{"compound": "film of hexagonal CuAlO2(10-10) on AgAlSe2(101), lattice match 2", "method": "ML-r²SCAN+rVV10 with HSE06 band edges", "VBO (CuAlO2 relative to AgAlSe2) [eV]": -0.72}